Learned estimates of DFT results

ML-hybrid DFT (HSE06) run on ZnIn2Se4 [I-4] finished: electronic permittivity = 6.5